Estimates for ideal, clean interfaces

At the ML-estimated r²SCAN+rVV10 level, LaAlO3(110) [Pm-3m] on top of CdZnTe2(100) [P-4m2] [zincblende (110)] shows a work of separation of 0.4 J/m2.